Machine-learning estimates, not calculations

Compound, Theory, Remark, W_sep [J m-2]
cubic NbIr3 (100) grown on cubic Fe3O4 (100), ML-predicted r²SCAN+rVV10, -, 3.47
Cmcm LaRh(010) on Pnma TlAgTe(100), ML-predicted r²SCAN+rVV10, this method failed a lab check: work of separation, 1.26